{"formula": "Y₄RbCs₃Te₂Se₆", "sg": "P2₁/c, monoclinic", "xc": "ML-r2SCAN+rVV10", "me*[001] [m0]": 0.8}
{"formula": "K₂CaBaS₂F₂", "sg": "P4mm, tetragonal", "xc": "ML-r²SCAN", "me*[001] [m0]": 0.8}